Output of a DFT surrogate for known or invented materials (not first-principles results):

amorphous SiO2–Al2O3–P2O5 (63 mol% SiO2, 19.9 mol% Al2O3, 17.1 mol% P2O5) was studied in ML-r2SCAN (remark: a learned potential made the glass), where its total dielectric constant (electronic + ionic) equals 4.40. amorphous ZnO-SnO2-In2O3 (molar ratio 63.6:35.4:1) was studied in ML-r2SCAN (remark: a learned potential made the glass), where its total dielectric constant (electronic + ionic) equals 14.4. Within ML-r2SCAN, amorphous La46Al35Zr19 oxide (remark: a learned potential made the glass) is found to have a total dielectric constant (electronic + ionic) of 19.5. Within ML-r2SCAN, amorphous B45Ti29Ca26 oxide (remark: a learned potential made the glass) is found to have a total dielectric constant (electronic + ionic) of 11.5. Within ML-r2SCAN, amorphous Bi70Fe30 (remark: a learned potential made the glass) is found to have a total dielectric constant (electronic + ionic) of 26.7. Within ML-r2SCAN, amorphous ZnO–GeO2–SiO2 (63 mol% ZnO, 22 mol% GeO2, 15 mol% SiO2) (remark: a learned potential made the glass) is found to have a total dielectric constant (electronic + ionic) of 10.1. amorphous SiO2–MgO–Al2O3 (55.3 mol% SiO2, 38.3 mol% MgO, 6.4 mol% Al2O3) was studied in ML-r2SCAN (remark: a learned potential made the glass), where its total dielectric constant (electronic + ionic) equals 6.48. Within ML-r2SCAN, amorphous Si6Sb21Se43S30 (at.%) (remark: a learned potential made the glass) is found to have a total dielectric constant (electronic + ionic) of 14.5. amorphous B0.56Al0.44O1.31N0.13 was studied in ML-r2SCAN (remark: a learned potential made the glass), where its total dielectric constant (electronic + ionic) equals 5.81. amorphous Ta2O5–TiO2 (88.7 mol% Ta2O5, 11.3 mol% TiO2) was studied in ML-r2SCAN (remark: a learned potential made the glass), where its total dielectric constant (electronic + ionic) equals 19.8. amorphous Zn57Ga31Si12 oxide was studied in ML-r2SCAN (remark: a learned potential made the glass), where its total dielectric constant (electronic + ionic) equals 10.9. amorphous Hf66Co34 oxynitride with 8% N was studied in ML-r2SCAN (remark: a learned potential made the glass), where its total dielectric constant (electronic + ionic) equals 18.8. amorphous B0.92K0.08O0.44N0.66 was studied in ML-r2SCAN (remark: a learned potential made the glass), where its total dielectric constant (electronic + ionic) equals 5.27. amorphous Al2O3–La2O3–SiO2–ZrO2 (51.7 mol% Al2O3, 17.8 mol% La2O3, 18.6 mol% SiO2, 11.9 mol% ZrO2) was studied in ML-r2SCAN (remark: a learned potential made the glass), where its total dielectric constant (electronic + ionic) equals 12.3. Within ML-r2SCAN, amorphous In13Ge20Se67 (at.%) (remark: a learned potential made the glass) is found to have a total dielectric constant (electronic + ionic) of 11.2. Within ML-r2SCAN, amorphous Zr0.63La0.37O1.53N0.19 (remark: a learned potential made the glass) is found to have a total dielectric constant (electronic + ionic) of 25.4. Within ML-r2SCAN, amorphous B2O3–SiO2–Al2O3 (28.3 mol% B2O3, 55.1 mol% SiO2, 16.7 mol% Al2O3) (remark: a learned potential made the glass) is found to have a total dielectric constant (electronic + ionic) of 4.22. amorphous SiO2–B2O3–Bi2O3–SrO (76.7 mol% SiO2, 12.2 mol% B2O3, 4.1 mol% Bi2O3, 7 mol% SrO) was studied in ML-r2SCAN (remark: a learned potential made the glass), where its total dielectric constant (electronic + ionic) equals 5.10. Within ML-r2SCAN, amorphous Hf0.81B0.19O0.76N0.76 (remark: a learned potential made the glass) is found to have a total dielectric constant (electronic + ionic) of 21.8. amorphous HfO2–Ta2O5–ZrO2–Al2O3 (69.9 mol% HfO2, 20.9 mol% Ta2O5, 7.4 mol% ZrO2, 1.8 mol% Al2O3) was studied in ML-r2SCAN (remark: a learned potential made the glass), where its total dielectric constant (electronic + ionic) equals 18.9. amorphous Bi67As29Zn4 oxide was studied in ML-r2SCAN (remark: a learned potential made the glass), where its total dielectric constant (electronic + ionic) equals 22.2. amorphous Bi81Ta12Co7 oxide was studied in ML-r2SCAN (remark: a learned potential made the glass), where its total dielectric constant (electronic + ionic) equals 26.8. Within ML-r2SCAN, amorphous Si36Al28Ti19Ba17 oxide (remark: a learned potential made the glass) is found to have a total dielectric constant (electronic + ionic) of 8.9. amorphous P2O5–SnO2–ZnO (35.1 mol% P2O5, 35.1 mol% SnO2, 29.7 mol% ZnO) was studied in ML-r2SCAN (remark: a learned potential made the glass), where its total dielectric constant (electronic + ionic) equals 8.0. amorphous Hf85Al8Si7 oxynitride with 9% N was studied in ML-r2SCAN (remark: a learned potential made the glass), where its total dielectric constant (electronic + ionic) equals 18.1. amorphous In2O3-Ga2O3-ZnO (molar ratio 28.7:26.4:45) was studied in ML-r2SCAN (remark: a learned potential made the glass), where its total dielectric constant (electronic + ionic) equals 13.8. Within ML-r2SCAN, amorphous Bi77Cr23 oxide (remark: a learned potential made the glass) is found to have a total dielectric constant (electronic + ionic) of 24.8. Within ML-r2SCAN, amorphous Ta0.59Zn0.41O0.98N0.6 (remark: a learned potential made the glass) is found to have a total dielectric constant (electronic + ionic) of 21.2. amorphous Al0.65Si0.25Hf0.1O0.69N0.66 was studied in ML-r2SCAN (remark: a learned potential made the glass), where its total dielectric constant (electronic + ionic) equals 10.3. amorphous In11Ge20Te18Se51 (at.%) was studied in ML-r2SCAN (remark: a learned potential made the glass), where its total dielectric constant (electronic + ionic) equals 14.4. Within ML-r2SCAN, amorphous Ta72Si28 oxide (remark: a learned potential made the glass) is found to have a total dielectric constant (electronic + ionic) of 12.6. Within ML-r2SCAN, amorphous Si68Na32 oxide (remark: a learned potential made the glass) is found to have a total dielectric constant (electronic + ionic) of 5.31.